Task: estimate the ML-r²SCAN result for Se6SnSr5 (space group No. 12) (absolute temperature 300 K).
Answer: kL (no isotope scattering) 3.07 W m⁻¹ K⁻¹

Q: What does ML-r2SCAN+rVV10 give for Mg4Te3S (space group P6) (at 300 K)?
A: The kL (no isotope scattering) is 6.0 W m⁻¹ K⁻¹.

Q: What does ML-r²SCAN give for Al6O20Sr3Ti2Zr2 (space group No. 14) (absolute temperature 300 K)?
A: The kL (no isotope scattering) is 2.66 W m⁻¹ K⁻¹.

Task: estimate the ML-r²SCAN result for Dy2GeO5 (space group No. 15).
Answer: lattice contribution to the thermal conductivity at 300 K (directional average, single isotope per element, r2SCAN + BTE) 2.83 W m⁻¹ K⁻¹

Task: estimate the ML-r2SCAN+rVV10 result for K2ZnPb (space group Cc) (temperature: 300).
Answer: lattice contribution to the thermal conductivity at 300 K (directional average, single isotope per element, r2SCAN + BTE) 0.53 W m⁻¹ K⁻¹

Task: estimate the ML-r2SCAN+rVV10 result for orthorhombic BaCu2S2.
Answer: lattice contribution to the thermal conductivity at 300 K (directional average, single isotope per element, r2SCAN + BTE) 1.36 W m⁻¹ K⁻¹

Task: estimate the ML-r2SCAN+rVV10 result for Ag2Se2SiTe2Zn (space group No. 42) (absolute temperature 300 K).
Answer: kL (no isotope scattering) 0.71 W m⁻¹ K⁻¹

Task: estimate the ML-r2SCAN+rVV10 result for Fr2S5Te7Zn11 (space group No. 150) (absolute temperature 300 K).
Answer: kL (no isotope scattering) 1.51 W m⁻¹ K⁻¹

Q: What does ML-r²SCAN give for Li2P2Sr (space group No. 1)?
A: The lattice contribution to the thermal conductivity at 300 K (directional average, single isotope per element, r2SCAN + BTE) is 3.08 W m⁻¹ K⁻¹.

Task: estimate the ML-r2SCAN+rVV10 result for CsLaS2 (space group No. 65) (absolute temperature 300 K).
Answer: kL (no isotope scattering) 2.68 W m⁻¹ K⁻¹

Task: estimate the ML-r2SCAN+U result for Cu2F6Ni (space group No. 12) (absolute temperature 300 K).
Answer: kL (no isotope scattering) 4.3 W m⁻¹ K⁻¹

Q: What does ML-r²SCAN give for AsGa2SbSe2 (space group No. 88) (absolute temperature 300 K)?
A: The kL (no isotope scattering) is 6.3 W m⁻¹ K⁻¹.

Task: estimate the ML-r2SCAN+rVV10 result for GeIn2Sb4Zn (space group No. 121).
Answer: lattice contribution to the thermal conductivity at 300 K (directional average, single isotope per element, r2SCAN + BTE) 11.0 W m⁻¹ K⁻¹

Task: estimate the ML-r2SCAN+U result for BeF4Ni (space group No. 15) (absolute temperature 300 K).
Answer: kL (no isotope scattering) 6.6 W m⁻¹ K⁻¹

Task: estimate the ML-r²SCAN result for La4Zr4O11 (space group P1) (at 300 K).
Answer: kL (no isotope scattering) 4.3 W m⁻¹ K⁻¹

Q: What does ML-r2SCAN+U give for Dy2Mn2O7 pyrochlore (absolute temperature 300 K)?
A: The kL (no isotope scattering) is 5.0 W m⁻¹ K⁻¹.